| Formula | Space group | Method | Remark | ω<sub>max</sub>(Γ) [cm⁻¹] |
|---|---|---|---|---|
| CdAl<sub>3</sub>Li<sub>3</sub>Rb<sub>4</sub>F<sub>18</sub> | P2<sub>1</sub>2<sub>1</sub>2<sub>1</sub> | ML-r2SCAN | without LO-TO splitting | 711 |
| Bi<sub>2</sub>AsSe<sub>2</sub> | C2/m | ML-r2SCAN | without LO-TO splitting | 224 |
| CuCoFeF6 | P42nm | ML-r2SCAN+U | without LO-TO splitting | 496 |
| NiPr<sub>2</sub>BaO<sub>5</sub> | Immm | ML-r2SCAN+U | without LO-TO splitting | 712 |
| ZnP2 | P21/c | ML-r2SCAN | without LO-TO splitting | 469 |
| Cu<sub>12</sub>Y<sub>4</sub>Ba<sub>8</sub>O<sub>27</sub> | C2/m | ML-r2SCAN | without LO-TO splitting | 660 |
| MgBa<sub>3</sub>GeO<sub>6</sub> | R-3c | ML-r2SCAN | without LO-TO splitting | 600 |
| LiBi2C2NO10 | C2/c | ML-r2SCAN | without LO-TO splitting | 1623 |
| SnGa | P6<sub>3</sub>/mmc | ML-r2SCAN | without LO-TO splitting | 185 |
| InGaLuYO<sub>6</sub> | P2<sub>1</sub> | ML-HSE06 | without LO-TO splitting | 671 |
| Tm2GeIr2PbSe8 | P-1 | ML-r2SCAN+rVV10 | without LO-TO splitting | 260 |
| CrMn<sub>3</sub>As<sub>6</sub> | R-3 | ML-r2SCAN | without LO-TO splitting | 271 |
| La2Sn2Te5 | P-3m1 | ML-r2SCAN+rVV10 | without LO-TO splitting | 149 |
| CoZn<sub>2</sub>LuSr<sub>2</sub>Te<sub>5</sub> | Pm | ML-r2SCAN+rVV10 | without LO-TO splitting | 223 |
| CuHC<sub>5</sub>O<sub>4</sub> | C2/m | ML-r2SCAN+U | without LO-TO splitting | 3204 |
| BiBa<sub>2</sub>AsO<sub>6</sub> | Cmmm | ML-r2SCANh | without LO-TO splitting | 708 |
| Na<sub>2</sub>Sr(H<sub>2</sub>P<sub>2</sub>O<sub>7</sub>)<sub>2</sub>·2H<sub>2</sub>O | P-1 | ML-r2SCAN | without LO-TO splitting | 3516 |
| Pt<sub>3</sub>Sr<sub>2</sub>O<sub>8</sub> | R-3m | ML-r2SCAN | without LO-TO splitting | 613 |
| RaB<sub>2</sub>O<sub>4</sub> | R-3c | ML-r2SCAN | without LO-TO splitting | 1488 |
| La4ZnCdO8 | Cmce | ML-r2SCANh | without LO-TO splitting | 651 |
| B<sub>12</sub>H<sub>14</sub>As<sub>4</sub>O<sub>2</sub> | P-1 | ML-r2SCAN+rVV10 | without LO-TO splitting | 2975 |
| Sr2NiHfO6 | P1 | ML-r2SCAN+U | without LO-TO splitting | 770 |
| Gd<sub>3</sub>Li<sub>4</sub>I<sub>12</sub>Cl | I-42m | ML-r2SCAN+rVV10 | without LO-TO splitting | 285 |
| VTaSr<sub>2</sub>O<sub>6</sub> | I4/mmm | ML-r2SCAN+U | without LO-TO splitting | 847 |